Surrogate-model predictions

{"compound": "Rh(001) on an α-cristobalite-type SiO₂(001) substrate", "method": "estimated r²SCAN+rVV10", "remark": "this method failed a lab check: a work of adhesion's change between two substrates", "ideal work of separation (W_sep) [J m⁻²]": 2.19}
{"compound": "TiGa₃(101)/LuRh₂(111)", "method": "estimated r²SCAN+rVV10", "separation work [J m⁻²]": 3.99}
{"compound": "ZnSe(111)B/trigonal La₂O₃(011̄1)", "method": "estimated r²SCAN+rVV10", "separation work [J m⁻²]": 0.82}
{"compound": "Ir₃Ge₇(100)/PrOCl(001)", "method": "estimated r²SCAN+rVV10", "remark": "this method failed a lab check: work of separation", "separation work [J m⁻²]": 0.41}